Estimates, from a fitted model

# ML-estimated enthalpy of formation [eV/atom]; ML-estimated bulk modulus B [GPa]
LuSi12, -0.07, 93
TbY3N4, -1.92, 174
Ba$_{9}$In$_{4}$, -0.38, 17.8
Gd$_{4}$C$_{3}$, -0.47, 75
NaSe$_{2}$Cu$_{2}$, -0.55, 45.9
Mg$_{2}$VN$_{3}$, -1.06, 117
Ca2AsHO5, -2.45, 72
Cs$_{2}$Ir$_{6}$O$_{13}$, -1.01, 147
LiBrO$_{4}$, -0.41, 24.3
Imma RbH$_{2}$FeCO$_{5}$, -1.57, 45.2
Ca3O2, -2.49, 64
NdAlTeO$_{6}$, -2.68, 149
Al$_{4}$As$_{3}$Si$_{2}$N$_{3}$O$_{25}$, -1.90, 41.8
YGa$_{3}$, -0.59, 73
HfHg$_{3}$, -0.14, 95
CeNi$_{5}$Hg$_{3}$, -0.20, 114
SiRh3, -0.55, 251
GdLu$_{7}$O$_{12}$, -3.89, 157
FeH$_{8}$SeO$_{8}$, -1.09, 36.1
Mg$_{2}$S$_{11}$, -0.50, 17.8
antimony phosphide, -0.04, 42.0
SeBr$_{2}$N$_{2}$O$_{2}$, -0.06, 10.5
I41/amd SrCo2, 0.11, 72
Pr3Zn22, -0.29, 82
Ca$_{3}$TbCrBr$_{3}$O$_{7}$, -2.64, 51
RbP$_{3}$, -0.33, 12.9
La$_{4}$GaN$_{5}$, -1.39, 116
V$_{2.89}$Ge$_{1.11}$, -0.37, 171
NbAl$_{0.4}$Cu$_{1.6}$, -0.18, 170
Li$_{3}$LaO$_{3}$, -2.70, 91
Zn$_{2}$Si, -0.06, 77
Ni3Te4, -0.25, 67